# Machine-learning estimates for possibly hypothetical materials (not simulated directly)

When trigonal Mg2YP2 (space group P-3m1) is calculated with ML-r2SCAN, quasi-harmonic to first order, the mean linear thermal expansion at 300 K by r2SCAN is 12.2 10⁻⁶/K.
We ran ML-r2SCAN+rVV10 on the NaInSe2(10-14) [R-3m]/LiB3O5(100) [Pna21] interface, coincidence cell 2 (remark: this method failed a lab check) and found that its work of separation is 0.51 J/m².
When the Ga–As antisite pair in cubic Ga26LaAs27 (space group F-43m) (charge: 0) is calculated with ML-r²SCAN, the energy to exchange two nearby atoms is 1.97 eV.
We ran ML-r²SCAN on the (0001) surface plane of hexagonal Hf36MgSi17C18 (space group P-6m2) and found that its surface energy is 2.12 J/m2.
We ran ML-r2SCAN with HSE06 band edges on N on O's site in BiHP4O12 (space group P-1) (in the growth that favours it most) (remark: further charges may be stable) and found that its formation energy with Fermi level in mid gap is 1.96 eV.
When rhombohedral Cu5TeS3 (space group R3m) is calculated with ML-r²SCAN, the bulk modulus is 81 GPa.
We ran ML-r²SCAN on orthorhombic CuSc2CsS4 (space group Cmcm) and found that its shear modulus is 38.0 GPa.
We ran ML-r2SCAN+rVV10 with HSE06 band edges on P63mc PbI2(0001) on Fm-3m K2SnCl6(110) and found that its valence offset (film less substrate) is 1.89 eV.
We ran ML-r²SCAN on the (001) surface plane of orthorhombic TaTiLaN4 (space group Pbca) and found that its surface energy is 1.20 J/m2.
We ran ML-r²SCAN on tetragonal RhMn4Hf5 (space group P4/mmm) and found that its energy of formation is -0.21 eV/atom.
We ran ML-HSE06 with spin–orbit coupling on the Si0.5625Ge0.34375Sn0.09375/Si heterojunction grown on Si0.6875Ge0.3125(001) (remark: this method failed a lab check) and found that its electron barrier from the first layer into the second is -0.30 eV.
We ran ML-r2SCAN+rVV10 on the Tc(10-11) [P63/mmc]/TmIn3(100) [Pm-3m] interface (remark: this method failed a lab check) and found that its work of separation is 3.34 J/m².
We ran ML-r2SCAN, quasi-harmonic to first order on hexagonal Ag2AlY3 (space group P63/mmc) and found that its mean linear thermal expansion at 300 K by r2SCAN is 13.4 10⁻⁶/K.
When interstitial H in Mg2HgTe3 (space group Cc) (in the growth that favours it most) is calculated with ML-r2SCAN+rVV10 with HSE06 band edges (remark: further charges may be stable), the formation energy with Fermi level in mid gap is 1.76 eV.
We ran ML-r2SCAN+rVV10 on a film of W(110) on C49-type HfSi2(101) (remark: this method failed a lab check) and found that its work of separation is 4.21 J/m².
We ran ML-r²SCAN on trigonal Sn4Ni4Eu2Sb5 (space group P-31m) and found that its plasma frequency is 2.46 eV.